Estimates, from a fitted model

Columns: ML-estimated fusion temperature [K]; ML-estimated bulk modulus B [GPa]; ML-estimated Debye temperature [kelvin]; ML-estimated formation enthalpy [eV/atom]
FeMgO2 (R-3m, No. 166) | 2100 160 622 -2.29
LiPd2Cl5 | 640 22 193 -1.01
Cs3ZnI5 | 780 10 99.4 -1.50
NaAsH2 | 490 12 235 -0.18
K2FeSnTe4 | 920 17 149 -0.63
Ir7Si3 | 1900 290 309 -0.49
Y2Te3 | 1800 39 207 -1.61
K3ErH6 | 940 22 311 -0.41
MgCd2Mo2W3O16 | 1400 150 385 -2.12
CoS1.3034As0.0266 | 1400 100 428 -0.52
CsSi7 | 1200 80 432 -0.07
PCl5 | 250 7.5 160 -0.75
Mn7Zn5Ga2Ni4 | 1200 100 345 -0.24
BaCd3F8 (Fm-3m) | 1300 77 296 -2.87
AsCl5 (P2_1/c, No. 14) | 250 7.6 150 -0.60
Li2Ge5ZnO12 | 1300 100 470 -2.04
Sr7Pd39 | 1800 130 289 -0.28
Pr26In9Si8 | 1400 55 220 -0.63
Sb5As | 800 41 209 -0.02
PdAs | 990 120 240 -0.40
CS0.25O0.75 (P6_3/mmc, No. 194) | 180 3.6 147 -0.10
Ga2Sn3Se9 | 950 24 184 -0.53
BiIF8 | 470 20 177 -1.80
La2Y3P5 | 2300 90 366 -1.76
GaCuSb2Se6 | 840 31 189 -0.37
CrPb | 1100 54 200 0.16
CI3 (R-3, No. 148) | 360 9 110 0.33
Tl4Ge5S12 | 800 21 179 -0.46
Na0.92Rb0.08Br | 960 20 208 -1.88
Cd3SnSeS4 | 1200 39 203 -0.67
Sc4SeSb3 | 2200 67 298 -1.27
CsZn4N3 | 1200 74 318 -0.11